# A fitted model's guesses for known or invented materials (not first-principles results)

With ML-r2SCAN with hybrid band edges, we obtain for amorphous Ba0.7Dy0.3O1.15 on GaN (remark: a learned potential made the glass; this method failed a lab check; 4f levels left out) an electron barrier of 1.0 eV.
With ML-r2SCAN with hybrid band edges, we obtain for Ti0.7Hf0.3O1.71N0.19/monolayer tungsten disulfide (remark: a learned potential made the glass; this method failed a lab check) an electron barrier of 0.3 eV.
Calculations on HoO1.29N0.14/gallium antimonide with ML-r2SCAN with hybrid band edges (remark: a learned potential made the glass; this method failed a lab check; 4f levels left out) yield an electron barrier of 1.9 eV.
Calculations on Ga0.9Y0.1O1.5/gallium nitride with ML-r2SCAN with hybrid band edges (remark: a learned potential made the glass; this method failed a lab check) yield an electron barrier of 0.5 eV.
Calculations on Sn0.9B0.1O1.95/monolayer molybdenum disulfide with ML-r2SCAN with hybrid band edges (remark: a learned potential made the glass; this method failed a lab check) yield an electron barrier of -1.4 eV.
Calculations on HfO1.71N0.19/indium arsenide with ML-r2SCAN with hybrid band edges (remark: a learned potential made the glass; this method failed a lab check) yield an electron barrier of 3.1 eV.
Calculations on Si0.9Ba0.1O1.9/4H-SiC with ML-r2SCAN with hybrid band edges (remark: a learned potential made the glass; this method failed a lab check) yield an electron barrier of 2.7 eV.
With ML-r2SCAN with hybrid band edges, we obtain for La0.7Be0.3O1.35/4H-SiC (remark: a learned potential made the glass; this method failed a lab check) an electron barrier of 0.5 eV.
With ML-r2SCAN with hybrid band edges, we obtain for Ba0.7La0.3O1.15/Si3Ge (remark: a learned potential made the glass; this method failed a lab check) an electron barrier of 1.2 eV.
Calculations on Ti0.5Ho0.5O1.07N0.46/gallium nitride with ML-r2SCAN with hybrid band edges (remark: a learned potential made the glass; this method failed a lab check; 4f levels left out) yield an electron barrier of 0.6 eV.
With ML-r2SCAN with hybrid band edges, we obtain for SixHf1−xO2 (x = 0.6)/monolayer tungsten diselenide (remark: a learned potential made the glass; this method failed a lab check) an electron barrier of 1.9 eV.
Calculations on Mn2Y2O7/monolayer tungsten diselenide with ML-r2SCAN with hybrid band edges (remark: a learned potential made the glass; this method failed a lab check) yield an electron barrier of 0.7 eV.
With ML-r2SCAN with hybrid band edges, we obtain for B0.9Ga0.1O1.5/gallium arsenide (remark: a learned potential made the glass; this method failed a lab check) an electron barrier of 3.7 eV.
Calculations on amorphous Nd0.5Ti0.5O1.07N0.46 on InGaAs2 with ML-r2SCAN with hybrid band edges (remark: a learned potential made the glass; this method failed a lab check; 4f levels left out) yield an electron barrier of 1.8 eV.
With ML-r2SCAN with hybrid band edges, we obtain for GaO0.33N0.78/4H-SiC (remark: a learned potential made the glass; this method failed a lab check) an electron barrier of -1.1 eV.
Calculations on La0.8Ba0.2O1.4/gallium nitride with ML-r2SCAN with hybrid band edges (remark: a learned potential made the glass; this method failed a lab check) yield an electron barrier of 1.5 eV.
Calculations on Al0.6Sn0.4O1.7/gallium nitride with ML-r2SCAN with hybrid band edges (remark: a learned potential made the glass; this method failed a lab check) yield an electron barrier of 0.1 eV.
Calculations on B0.5Zr0.5O1.07Tm0.46/4H-SiC with ML-r2SCAN with hybrid band edges (remark: a learned potential made the glass; this method failed a lab check; 4f levels left out) yield an electron barrier of 0.3 eV.
Calculations on Zn0.6Sc0.4O1.2/AlGaAs2 with ML-r2SCAN with hybrid band edges (remark: a learned potential made the glass; this method failed a lab check) yield an electron barrier of -0.1 eV.
With ML-r2SCAN with hybrid band edges, we obtain for Ge0.7Ta0.3O2.15/silicon (remark: a learned potential made the glass; this method failed a lab check) an electron barrier of 0.9 eV.
With ML-r2SCAN with hybrid band edges, we obtain for amorphous Ga0.7La0.3O1.5 on GaAs (remark: a learned potential made the glass; this method failed a lab check) an electron barrier of 0.8 eV.
Calculations on amorphous SiInO3 on Si with ML-r2SCAN with hybrid band edges (remark: a learned potential made the glass; this method failed a lab check) yield an electron barrier of -0.1 eV.
With ML-r2SCAN with hybrid band edges, we obtain for amorphous B0.7Y0.3O1.5 on GaN (remark: a learned potential made the glass; this method failed a lab check) an electron barrier of 3.4 eV.
Calculations on Zr2Nb2O9/Si3Ge with ML-r2SCAN with hybrid band edges (remark: a learned potential made the glass; this method failed a lab check) yield an electron barrier of 0.6 eV.